# Approximate values from a learned model for possibly hypothetical materials

With ML-r2SCAN+rVV10, we obtain for hexagonal BaAl2As2 (space group P6_3/mmc, hexagonal) an absorption cross section per unit volume of a small sphere in water from 700 to 1350 nm of 1.1 μm²/μm³.
Calculations on cubic Al2ReCu (space group Fm-3m, cubic) with ML-DFT (r2SCAN) yield a DOS at the Fermi level of 0.38 per eV per atom.
With ML-DFT (r2SCAN), we obtain for trigonal BaAlGeH (space group P3m1, trigonal) an effective mass of the hole polaron of 0.6 mₑ.
Calculations on monoclinic PdAl2Bi2 (space group C2/m, monoclinic) with ML-DFT (r2SCAN) yield a density of states at the Fermi level with spin-orbit coupling of 0.32 per eV per atom.
Calculations on the point defect H_i in orthorhombic ZnHg2Te3 (space group Cmc2_1, orthorhombic) (at the chemical potential limit most favorable to the defect) with ML-r2SCAN+rVV10 with HSE06 band edges (remark: further charges may be stable) yield a defect formation energy of the 0 charge state for E_F at the valence band edge of 2.0 eV.
With ML-r2SCAN+rVV10 shifted to the HSE06 gap, we obtain for monoclinic Rb2H7C5N9O8 (space group C2/c, monoclinic) an optical absorption coefficient for vertical transitions at a wavelength of 589 nm of 0 per μm.
With ML-DFT (r2SCAN), we obtain for hexagonal Pd2HfSb (space group P6_3/mmc, hexagonal) a Poisson's ratio of 0.38.
With ML-r2SCAN+U, we obtain for tetragonal Be19CrO20 (space group P-4m2, tetragonal) an energy difference from the first conduction band to the next with the same spin of 0.1 eV.
With ML-DFT (r2SCAN), we obtain for ScRuIrAl (space group P1) a minimum unscreened plasma frequency of 4.2 eV.
Calculations on CaCrCuAs2 (space group I-4m2) with ML-DFT (r2SCAN) yield a spectral position of the reflectivity minimum of 558 nm.
Calculations on orthorhombic Tb2Co2Sn (space group Cmmm, orthorhombic) with ML-DFT (r2SCAN) (remark: 4f moments left out) yield an abs(P(E_F)) of 1 %.
With ML-r2SCAN+U, we obtain for Na6Cu9(VO4)8 (space group P-1) a FM stabilisation energy against the most favourable competing order of -4 meV per magnetic atom.
With ML-r2SCAN shifted to the HSE06 gap, we obtain for orthorhombic Li2BO2(OH) (space group Pnma, orthorhombic) an Abbe number V_d of 79.
With ML-hybrid DFT (HSE06), we obtain for orthorhombic Cs4Ni3F10 (space group Cmce, orthorhombic) a reflectance R (hν < E_g) of 0.043.
With ML-r2SCAN+rVV10, we obtain for Cs3RbSiGe3Se10 (space group C2/c) an average elastic wave velocity v_m of 1.5 km/s.
Calculations on rhombohedral Fr2NaRh3F12 (space group R-3m, rhombohedral) with ML-DFT (r2SCAN) yield a spacing of the two lowest CBs of 0.1 eV.